Surrogate-model predictions

| Compound | Symmetry | System | Functional | Remark | Result |
|---|---|---|---|---|---|
| HfZrO4 | Pc | As on Zr's site next to Ca on Hf's site, an ordered alloy | surrogate DFT-HSE06 | shallow levels aren't counted | ε(1+/1-) − Ev 1.11 eV |
| Si | - | chlorine on a lattice site neighboring magnesium on a lattice site | ML-DFT-HSE06 | shallow levels aren't counted | ε(0/1-) − Ev 1.07 eV |
| baddeleyite (ZrO2) | - | substitutional tellurium on the oxygen site neighboring substitutional zinc on the zirconium site | ML-estimated DFT-HSE06 | shallow levels aren't counted | ε(6+/4+) − Ev 0.31 eV |
| monoclinic HfO2 | - | substitutional yttrium on the hafnium site neighboring a hafnium vacancy defect | surrogate DFT-HSE06 | shallow levels aren't counted | ε(1-/3-) − Ev 2.16 eV |
| AlN | - | substitutional oxygen on the nitrogen site neighboring substitutional tin on the aluminum site | ML-predicted DFT-HSE06 | shallow levels aren't counted | ε(0/2-) − Ev 5.26 eV |